# ML estimates for known or invented materials (not calculations)

Q: What does ML-HSE06 give for the (101) surface of Ca4Bi2O (space group I4/mmm) (from the bulk band edges)?
A: The ionization potential is 2.97 eV.